Surrogate-model predictions

[surrogate r2SCAN+rVV10] I4/m Nb5Te4(100) on Pnnm Zr2Se(110): ideal work of separation (W_sep) = 1.13 J/m²
[surrogate r2SCAN+rVV10] ScRh3 (111) [Pm-3m] on top of Fe (100) [Im-3m]: ideal work of separation (W_sep) = 4 J/m²
[surrogate r2SCAN+rVV10] P213 PdGa(110) on I4/mmm Sr2ZnN2(110) (remark: this method failed a lab check: work of separation): ideal work of separation (W_sep) = 1.64 J/m²
[surrogate r2SCAN+rVV10] Co2MnAl (110) [Fm-3m] on top of CuInS2 (110) [I-42d] (remark: this method failed a lab check: work of separation): ideal work of separation (W_sep) = 1.82 J/m²
[surrogate r2SCAN+rVV10] ZrMo2 (100) [Fd-3m] on top of SrTiO3 (100) [Pm-3m] (remark: this method failed a lab check: work of separation): ideal work of separation (W_sep) = 2.98 J/m²
[surrogate r2SCAN+rVV10] CaSnO3 (0001) [R-3] on top of CdTe (111)B [F-43m]: ideal work of separation (W_sep) = 0.75 J/m²
[surrogate r2SCAN+rVV10] Pm-3m YAg(110) on P6/mmm TiB2(10-12): ideal work of separation (W_sep) = 3.24 J/m²
[surrogate r2SCAN+rVV10] I41md NbP(101) on P63/mmc BaAgP(11-20) (remark: this method failed a lab check: work of separation): ideal work of separation (W_sep) = 1.74 J/m²
[surrogate r2SCAN+rVV10] W5Si3 (100) [I4/mcm] on top of PbS (100) [Fm-3m] (remark: this method failed a lab check: work of separation): ideal work of separation (W_sep) = 1.48 J/m²
[surrogate r2SCAN+rVV10] CrSb (10-10) [P63/mmc] on top of Ti3AlC (100) [Pm-3m]: ideal work of separation (W_sep) = 2.89 J/m²
[surrogate r2SCAN+rVV10] Te (10-10) [P3121] on top of ZrSe3 (001) [P21/m]: ideal work of separation (W_sep) = 0.25 J/m²
[surrogate r2SCAN+rVV10] CdTe (110) [F-43m] on top of Rb2O (110) [Fm-3m]: ideal work of separation (W_sep) = 0.94 J/m²
[surrogate r2SCAN+rVV10] LaPb3 (110) [Pm-3m] on top of NbP (001) [I41md]: ideal work of separation (W_sep) = 2.62 J/m²
[surrogate r2SCAN+rVV10] Fm-3m Ir(110) on P4/nmm Ba2OTe(001) (remark: this method failed a lab check: work of separation): ideal work of separation (W_sep) = 1.48 J/m²
[surrogate r2SCAN+rVV10] P63/mmc BaAgP(10-10) on R-3m B6O(10-11): ideal work of separation (W_sep) = 1.94 J/m²
[surrogate r2SCAN+rVV10] Fm-3m Rh(111) on P63/mmc Sr(10-10): ideal work of separation (W_sep) = 2.83 J/m²
[surrogate r2SCAN+rVV10] R3c BiFeO3(11-20) on Fd-3m ZnAl2O4(110): ideal work of separation (W_sep) = 3.18 J/m²
[surrogate r2SCAN+rVV10] Li2Se (111) [Fm-3m] on top of KErTe2 (11-20) [R-3m]: ideal work of separation (W_sep) = 0.39 J/m²
[surrogate r2SCAN+rVV10] Imma BaAg2(121) on P42/mnm ZnF2(101) (remark: this method failed a lab check: work of separation): ideal work of separation (W_sep) = 1.31 J/m²
[surrogate r2SCAN+rVV10] ScAlN2 (010) [Pmc21] [wurtzite (10-10)] on top of RbO (001) [Immm]: ideal work of separation (W_sep) = 0.33 J/m²
[surrogate r2SCAN+rVV10] SrNb4O6 (001) [P4/mmm] on top of LaTe (100) [Fm-3m]: ideal work of separation (W_sep) = 1.01 J/m²
[surrogate r2SCAN+rVV10] Ba2Nb5O9 (001) [P4/mmm] on top of InGaP2 (100) [P-4m2] [zincblende (110)] (remark: this method failed a lab check: work of separation): ideal work of separation (W_sep) = 0.94 J/m²
[surrogate r2SCAN+rVV10] SrF2 (110) [Fm-3m] on top of InS (100) [Pnnm]: ideal work of separation (W_sep) = 0.47 J/m²
[surrogate r2SCAN+rVV10] Hf3Te2 (001) [I4/mmm] on top of Ni3C (01-12) [R-3c]: ideal work of separation (W_sep) = 1.53 J/m²
[surrogate r2SCAN+rVV10] P42/mnm IrO2(100) on P63/mcm Hf5Si3(10-10): ideal work of separation (W_sep) = 5.96 J/m²
[surrogate r2SCAN+rVV10] Fm-3m ZrN(100) on Fm-3m Cs2ZrCl6(100) (remark: this method failed a lab check: work of separation): ideal work of separation (W_sep) = 0.3 J/m²
[surrogate r2SCAN+rVV10] P63/mmc Ho(10-10) on P-6m2 NbN(10-10): ideal work of separation (W_sep) = 3.47 J/m²
[surrogate r2SCAN+rVV10] SrNb4O6 (001) [P4/mmm] on top of TbHg (100) [Pm-3m]: ideal work of separation (W_sep) = 2.32 J/m²
[surrogate r2SCAN+rVV10] HfTe5 (010) [Cmcm] on top of NaYS2 (0001) [R-3m] (remark: this method failed a lab check: work of separation): ideal work of separation (W_sep) = 0.32 J/m²
[surrogate r2SCAN+rVV10] CuI (111)B [F-43m] on top of AlPO4 (0001) [P3121]: ideal work of separation (W_sep) = 0.3 J/m²
[surrogate r2SCAN+rVV10] LiBr (110) [Fm-3m] on top of AlAs (110) [F-43m]: ideal work of separation (W_sep) = 0.79 J/m²
[surrogate r2SCAN+rVV10] P4/mmm TiAl(101) on R-3c CaCO3(10-14) (remark: this method failed a lab check: work of separation): ideal work of separation (W_sep) = 0.97 J/m²